# Output of a DFT surrogate for materials that may not exist (not first-principles results)

ML-HSE06+SOC predicts that the Ge$_{0.90625}$Si$_{0.09375}$–Zn$_{0.9375}$Mg$_{0.0625}$S$_{0.1875}$Se$_{0.8125}$ heterointerface, pseudomorphic on GaAs(110) (remark: this method failed a lab check) has a valence-band edge of Si$_{0.09375}$Ge$_{0.90625}$ above that of Zn$_{0.9375}$Mg$_{0.0625}$S$_{0.1875}$Se$_{0.8125}$ of 1.68 eV.
an ML model of the study of a defect (r²SCAN, against HSE06's band edges) predicts that interstitial H in Cu2CdSiSe4 (space group Pmn21) (remark: further charges may be stable) has a defect formation energy at mid-gap under the most favorable growth conditions of 1.83 eV.
ML-r²SCAN+rVV10 gives amorphous Te$_6$Sb$_{54}$Se$_{40}$ (remark: a learned potential made the glass) an energy of formation of -0.06 eV/atom.
ML-r²SCAN with HSE06 band edges predicts that Mg on Ga's site in SrGaInS4 (space group P4/nbm) (in the growth that favours it most) (remark: further charges may be stable) has a midgap formation energy of 0.57 eV.
ML-r2SCAN gives monoclinic FeGe$_4$Ni$_3$(001) surface (space group No. 6) an E$_{vac}$ − E$_F$ of 4.57 eV.
ML-RPBE gives the (010) surface of Mg7Sb3O2 (space group Cm) a RPBE adsorption energy of H of -0.43 eV.
ML-r2SCAN predicts that monoclinic BrLaMoO$_4$ (space group No. 7) has a static dielectric constant ε$_0$ of 15.9.
ML-r2SCAN predicts that tetragonal BeGeO$_4$Sr (space group No. 82) (remark: without LO-TO splitting) has a highest phonon wavenumber at q = 0 (without LO–TO splitting) of 857 cm⁻¹.
ML-HSE06+SOC gives the AlSb–In$_{0.5}$Al$_{0.4375}$Ga$_{0.0625}$As heterointerface, pseudomorphic on In$_{0.125}$Al$_{0.875}$Sb(001) (remark: this method failed a lab check) a conduction-band edge of In$_{0.5}$Al$_{0.4375}$Ga$_{0.0625}$As above that of AlSb of -0.98 eV.
ML-r2SCAN gives the (001) surface of Cu5Zn4Ga (space group P4/mmm) an E$_{vac}$ − E$_F$ of 4.34 eV.
ML-r²SCAN+D3 predicts that amorphous Ge16Sb7Te77 (remark: a learned potential made the glass) has a predicted band gap E$_g$ excluding band-tail states of 0.91 eV.
ML-r2SCAN predicts that a Rh$_2$Si/In$_2$AsP (001) Schottky contact has a specific interface energy γ$_i$ of 0.89 J/m2.
ML-r²SCAN+rVV10 with HSE06 band edges gives the HfN (100)/1L TiS$_3$ contact (remark: this method failed a lab check) an E$_c$ − E$_F$ at the interface of 0.07 eV.
ML-r2SCAN gives amorphous Sb93Bi7 oxide (remark: a learned potential made the glass) a static dielectric constant of 16.3.
ML-r2SCAN gives the a-SiO$_2$/a-HfO$_2$ heterostructure with a ternary oxide interlayer of 75 cation% Y and 25 cation% Te (remark: a learned potential made the glass; this method failed a lab check; the HfO2 is largely crystalline) a ΔV$_{th}$ of -0.432 V.
ML-r2SCAN gives rhombohedral BiCaNaO$_6$W (space group No. 146) a hole eff. mass of 3.4 mₑ.
ML-r2SCAN predicts that a neutral missing As atom in MnP-type rhodium monoarsenide (As-rich conditions) has a formation energy of 1.32 eV.
ML-HSE06+SOC gives the Al$_{0.125}$Ga$_{0.875}$As$_{0.625}$P$_{0.375}$–Al$_{0.125}$Ga$_{0.875}$As$_{0.6875}$Sb$_{0.3125}$ heterointerface, pseudomorphic on GaAs(001) (remark: this method failed a lab check) a valence-band edge of Al$_{0.125}$Ga$_{0.875}$As$_{0.625}$P$_{0.375}$ above that of Al$_{0.125}$Ga$_{0.875}$As$_{0.6875}$Sb$_{0.3125}$ of -0.60 eV.
ML-r2SCAN gives RuSn on amorphous HfO2 (remark: a learned potential made the glass) a rigid work of separation of 0.35 J/m2.
an ML model of a dielectric-dependent hybrid+SOC predicts that the CaTi$_{0.5}$Sn$_{0.5}$O$_3$–KNb$_{0.25}$Ta$_{0.75}$O$_3$ heterointerface, pseudomorphic on NdScO$_3$(001) (remark: this method failed a lab check) has a valence-band edge of CaSn$_{0.5}$Ti$_{0.5}$O$_3$ above that of KTa$_{0.75}$Nb$_{0.25}$O$_3$ of -0.32 eV.
ML-r2SCAN gives crystalline TiTaN2 on amorphous Al2O3 (remark: a learned potential made the glass) a rigid work of separation of 0.88 J/m2.
ML-r²SCAN+rVV10 predicts that the Pd-ended PdCoO$_2$ (0001) (delafossite structure)–CuZn (110) interface (remark: this method failed a lab check) has a W$_{sep}$ of 4.42 J/m2.
ML-r²SCAN+rVV10 gives InGa6Sb29 (space group P3m1) an intraband plasma frequency of 0.98 eV.
ML-r²SCAN with HSE06's shift predicts that amorphous Ge$_{51}$As$_{20}$Se$_{29}$ (remark: a learned potential made the glass; this method failed a lab check) has a predicted Tauc bandgap E$_g$ of 0.57 eV.
ML-r²SCAN+rVV10 gives amorphous Ge$_{16}$Sb$_5$As$_{44}$Ga$_{35}$ (remark: a learned potential made the glass) an energy of formation of -0.11 eV/atom.
ML-HSE06 gives O replacing In in cubic indium(III) arsenide (InAs) (space group No. 216) (remark: further charges may be stable) an acceptor level (0/1−) above E$_v$ of 0.47 eV.
ML-r2SCAN predicts that orthorhombic Fe$_2$InPd$_6$ (space group No. 69) has an intraband plasma frequency of 5.45 eV.
ML-r²SCAN+rVV10 gives a C49 HfGe$_2$ (021)/hexagonal SrP (10-10) stack (remark: this method failed a lab check) a W$_{sep}$ of 1.39 J/m2.
ML-r²SCAN+rVV10 predicts that orthorhombic BiHfRh(101) surface (space group No. 62) has an E$_{vac}$ − E$_F$ of 4.11 eV.
ML-r²SCAN+rVV10 predicts that a trigonal PtSe$_2$ (0001)/hexagonal MnTe (10-10) stack (remark: this method failed a lab check) has a W$_{sep}$ of 0.21 J/m2.
an ML model of a learned potential predicts that amorphous As$_{47}$Si$_7$Se$_{36}$Te$_{10}$ has a ρ of 4.25 g/cc.
ML-r2SCAN gives rhombohedral Nd$_2$PS(10-14) surface (space group No. 166) an E$_{vac}$ − E$_F$ of 2.69 eV.